Machine-learning estimates, not calculations

Pm-3m HoHg(111) on Fm-3m Rb2Te(111) | ML-estimated r²SCAN+rVV10 (remark: this method failed a lab check: work of separation) | ideal work of separation (W_sep) 0.6 J/m2
CdF2(111) on Y2GeO5(20-1) | ML-estimated r²SCAN+rVV10 | ideal work of separation (W_sep) 1.45 J/m2
Pd(110) on NbAs(103) | ML-estimated r²SCAN+rVV10 | ideal work of separation (W_sep) 3.16 J/m2
CuGaSe2(110) on CaTiO3(100) | ML-estimated r²SCAN+rVV10 | ideal work of separation (W_sep) 1.01 J/m2
YPtSb(100) on MnF2(110) | ML-estimated r²SCAN+rVV10 | ideal work of separation (W_sep) 1.12 J/m2
Ti(0001) on CuInS2(103) | ML-estimated r²SCAN+rVV10 (remark: this method failed a lab check: work of separation) | ideal work of separation (W_sep) 3.57 J/m2
Si(111) on KErTe2(0001) | ML-estimated r²SCAN+rVV10 | ideal work of separation (W_sep) 0.36 J/m2
Re(0001)/N-terminated ε-Fe2N-structured Ta2N(0001) interface | ML-estimated r²SCAN+rVV10 (remark: this method has passed no lab check, and failed one on pairs that react) | separation work 3.58 J/m2
RuP2(101) on LaLuO3(100) | ML-estimated r²SCAN+rVV10 | ideal work of separation (W_sep) 1.35 J/m2
Pm-3m NbO(100) on Pm-3m CoAl(100) | ML-estimated r²SCAN+rVV10 | ideal work of separation (W_sep) 5.04 J/m2
Cmce CoGe2(110) on Fm-3m Al(110) | ML-estimated r²SCAN+rVV10 | ideal work of separation (W_sep) 2.91 J/m2
Ta2C(01-11) on AuZn(100) | ML-estimated r²SCAN+rVV10 | ideal work of separation (W_sep) 3.1 J/m2